# Values estimated by a neural network

| formula | space group | method | resistivity times mean free path [×10⁻¹⁶ Ω m²] |
|---|---|---|---|
| YIr3Bi2 | C2/m | ML-DFT (r2SCAN) | 31 |
| Fe₂Cu₃Ir₅ intermetallic | #12 | ML-DFT (r2SCAN) | 15 |
| La4Au | I4/m | ML-DFT (r2SCAN) | 20 |
| Ni₄Ir₂GaSi (nickel iridium gallium silicide) | #115 | ML-DFT (r2SCAN) | 10 |
| Co₂CuAuP (cobalt copper gold phosphide) | #123 | ML-DFT (r2SCAN) | 20 |
| Ba₂Cd₁₇ intermetallic | #166 | ML-DFT (r2SCAN) | 24 |
| Ba1 C3 Se4 Y8 | #166 | ML-DFT (r2SCAN) | 32 |
| V2Co3Ir6W | Pmmm | ML-DFT (r2SCAN) | 14 |
| Ag3 Sb1 Se2 Te2 | #5 | ML-DFT (r2SCAN) | 432 |
| Ag₃GdCd₂O₆ (silver gadolinium cadmium oxide) | #12 | ML-DFT (r2SCAN) | 40 |
| Sc₃MgPd₁₂ intermetallic | #123 | ML-DFT (r2SCAN) | 12 |
| Ba₂Ag₃In intermetallic | #8 | ML-DFT (r2SCAN) | 32 |
| Mn₃Al intermetallic | #221 | ML-DFT (r2SCAN) | 15 |
| Ca₂CoP₃ (calcium cobalt phosphide) | #14 | ML-DFT (r2SCAN) | 51 |
| TiMo₄Co₃ intermetallic | #166 | ML-DFT (r2SCAN) | 15 |
| YSc₄S₄ (yttrium scandium sulfide) | #185 | ML-DFT (r2SCAN) | 27 |
| CuAg₄Ge₄ (copper silver germanide) | #139 | ML-DFT (r2SCAN) | 12 |
| Y₂RhAuGe₂ (yttrium rhodium gold germanide) | #72 | ML-r2SCAN+rVV10 | 25 |
| Pt3TeGe2 | Pmc21 | ML-DFT (r2SCAN) | 25 |
| Li1 Mn1 O6 Pd1 Sr1 | #119 | ML-r2SCAN+U | 53 |
| V4FeNiGe2 | P63/m | ML-DFT (r2SCAN) | 24 |
| La2Sr3Au2 | C2/m | ML-DFT (r2SCAN) | 34 |
| MgMn₃Ru₃P₄ (magnesium manganese ruthenium phosphide) | #187 | ML-DFT (r2SCAN) | 27 |
| Y₅Rh₆In intermetallic | #71 | ML-DFT (r2SCAN) | 22 |
| Sr2Au2SnP | P-6m2 | ML-DFT (r2SCAN) | 27 |
| VWSi₂ (vanadium tungsten silicide) | #1 | ML-DFT (r2SCAN) | 30 |
| Ca₄ScZn₅ intermetallic | #123 | ML-DFT (r2SCAN) | 13 |
| Ba₂FeGa₆Si₄ (barium iron gallium silicide) | #166 | ML-DFT (r2SCAN) | 35 |
| BaBe2Bi2 | P4/nmm | ML-r2SCAN+rVV10 | 40 |
| As1 Ge3 Ta2 Ti2 | #164 | ML-DFT (r2SCAN) | 21 |
| La₄Pd₂Ga₅ intermetallic | #10 | ML-DFT (r2SCAN) | 19 |
| As3 Co1 Ge2 Sc3 | #189 | ML-DFT (r2SCAN) | 27 |